Machine-learning estimates, not calculations

With ML-r2SCAN+rVV10, we obtain for SrCaSi (100) [Pnma] with a Sr2Sn (001) [Pnma] overlayer an ideal work of separation of 0.87 J/m2.

With ML-r2SCAN+rVV10, we obtain for Mo(110) on TiAl-ended Ti3AlC(001) (antiperovskite structure) (remark: this method has passed no lab check, and failed one on pairs that react) an ideal work of separation of 3.86 J/m2.